Surrogate-model predictions

Task: estimate the ML-predicted r2SCAN+rVV10 result for Fm$\bar{3}$m La(111)/F$\bar{4}$3m ZnSe(110) (remark: this method failed a lab check: work of separation).
Answer: work of interfacial separation 1.76 J m⁻²

Task: estimate the ML-predicted r2SCAN+rVV10 result for C2/c YNbO$_{4}$(010)/Pnma Ca$_{2}$Sn(001).
Answer: work of interfacial separation 1.04 J m⁻²

Q: What does ML-predicted r2SCAN+rVV10 give for Fm-3m PbSe(100) on R-3c AlF3(01-12)?
A: The work of interfacial separation is 0.22 J m⁻².

Task: estimate the ML-predicted r2SCAN+rVV10 result for I4/mmm TaNi$_{2}$(001)/I$\bar{4}$ ZnAl$_{2}$Se$_{4}$(001) (remark: this method failed a lab check: work of separation).
Answer: work of interfacial separation 1.76 J m⁻²

Q: What does ML-predicted r2SCAN+rVV10 give for Pnma Ir$_{3}$Si$_{4}$(100)/I4/m Nb$_{5}$Te$_{4}$(110)?
A: The work of interfacial separation is 1.36 J m⁻².

Task: estimate the ML-predicted r2SCAN+rVV10 result for I41md TaP(001) on Cmc21 MoP2(111).
Answer: work of interfacial separation 4.38 J m⁻²

Task: estimate the ML-predicted r2SCAN+rVV10 result for P6$_{3}$/mmc Li$_{3}$P(0001)/P3$_{1}$21 Te(10$\bar{1}$0).
Answer: work of interfacial separation 0.59 J m⁻²

Q: What does ML-predicted r2SCAN+rVV10 give for Cu(111) on W-ended W2B(001) (CuAl2 structure) (remark: this method has passed no lab check, and failed one on pairs that react)?
A: The work of separation (WoS) is 4.38 J m⁻².

Task: estimate the ML-predicted r2SCAN+rVV10 result for Pm$\bar{3}$m FeNi$_{3}$(100)/Cmcm LaRh(010).
Answer: work of interfacial separation 2.83 J m⁻²

Task: estimate the ML-predicted r2SCAN+rVV10 result for a Ce(001)/MgB$_{2}$(10$\bar{1}$1) (aluminium diboride structure) stack (remark: this method has passed no lab check, and failed one on pairs that react).
Answer: work of separation (WoS) 2.71 J m⁻²

Q: What does ML-predicted r2SCAN+rVV10 give for Fm-3m Al(111) on P6/mmm YbSi2(10-11)?
A: The work of interfacial separation is 1.44 J m⁻².

Q: What does ML-predicted r2SCAN+rVV10 give for Pm$\bar{3}$m VTc(111)/Fm$\bar{3}$m Ar(100) (remark: this method failed a lab check: work of separation)?
A: The work of interfacial separation is 0.21 J m⁻².

Task: estimate the ML-predicted r2SCAN+rVV10 result for Fm-3m Rh(110) on I4/mcm Co2B(211).
Answer: work of interfacial separation 4.78 J m⁻²

Task: estimate the ML-predicted r2SCAN+rVV10 result for I4$_{1}$md NbAs(001)/Pnnm Ti$_{2}$Se(010).
Answer: work of interfacial separation 3.91 J m⁻²

Q: What does ML-predicted r2SCAN+rVV10 give for P2$_{1}$3 RhSi(100)/Pm$\bar{3}$m FeRh(100)?
A: The work of interfacial separation is 3.85 J m⁻².

Q: What does ML-predicted r2SCAN+rVV10 give for Pm$\bar{3}$m RuAl(100)/Pm$\bar{3}$n Mo$_{3}$Ge(100)?
A: The work of interfacial separation is 5.85 J m⁻².

Q: What does ML-predicted r2SCAN+rVV10 give for P6$_{3}$/mmc Pm(0001)/Immm Rb$_{2}$PtS$_{2}$(011) (remark: this method failed a lab check: work of separation)?
A: The work of interfacial separation is 1.15 J m⁻².

Q: What does ML-predicted r2SCAN+rVV10 give for Cmcm TiSi$_{2}$(021)/Fm$\bar{3}$m Co(110)?
A: The work of interfacial separation is 4.18 J m⁻².

Task: estimate the ML-predicted r2SCAN+rVV10 result for C2/m TaSb$_{2}$(10$\bar{1}$)/R$\bar{3}$ BiI$_{3}$(0001) (remark: this method failed a lab check: work of separation).
Answer: work of interfacial separation 0.25 J m⁻²

Task: estimate the ML-predicted r2SCAN+rVV10 result for I4/mmm TiGa$_{3}$(001)/C2/m Hf$_{2}$Te(001).
Answer: work of interfacial separation 1.87 J m⁻²

Task: estimate the ML-predicted r2SCAN+rVV10 result for Pnnm CuSe2(101) on C2/m TaAs2(10-1).
Answer: work of interfacial separation 0.77 J m⁻²

Q: What does ML-predicted r2SCAN+rVV10 give for Fm$\bar{3}$m Ag(100)/I$\bar{4}$2m Cu$_{2}$HgSiTe$_{4}$(001) (remark: this method failed a lab check: work of separation)?
A: The work of interfacial separation is 0.97 J m⁻².

Q: What does ML-predicted r2SCAN+rVV10 give for R$\bar{3}$ La$_{4}$Ti$_{3}$O$_{12}$(01$\bar{1}$2)/I$\bar{4}$ InPS$_{4}$(100)?
A: The work of interfacial separation is 0.41 J m⁻².

Task: estimate the ML-predicted r2SCAN+rVV10 result for Pnma PdSi(011)/Cmcm CrB(010).
Answer: work of interfacial separation 3.46 J m⁻²